Surrogate-model predictions

[ML-estimated r²SCAN+rVV10] YZn (110) grown on YMg (100): work of separation = 2.01 J/m²
[ML-estimated r²SCAN+rVV10] CdF2 (111) grown on Ca2Ge (001): work of separation = 1.68 J/m²
[ML-estimated r²SCAN+rVV10] Cu3Al (001) grown on trigonal SiO2 (10-10) (remark: this method failed a lab check: work of separation): work of separation = 2.41 J/m²
[ML-estimated r²SCAN+rVV10] TiRu (110) grown on InGaSb2 (001) [zincblende (100)] (remark: this method failed a lab check: work of separation): work of separation = 2.4 J/m²
[ML-estimated r²SCAN+rVV10] VNi3 (101) grown on Cu2MgSiSe4 (110) (remark: this method failed a lab check: work of separation): work of separation = 2.38 J/m²
[ML-estimated r²SCAN+rVV10] SrSn (010) grown on LaMg3 (110): work of separation = 0.93 J/m²
[ML-estimated r²SCAN+rVV10] MoP (10-11) grown on PtCoO2 (01-12): work of separation = 2.63 J/m²
[ML-estimated r²SCAN+rVV10] P6/mmm CoSn(20-21) on P63mc GaN(10-10) (remark: this method failed a lab check: work of separation): work of separation = 1.6 J/m²